Machine-learning estimates, not calculations

the Nb(100) (Im-3m)/BaCl2(100) (Pnma) interface was studied in ML-r2SCAN+rVV10 (remark: this method failed a lab check: work of separation), where its work of separation (WoS) equals 0.82 J/m2.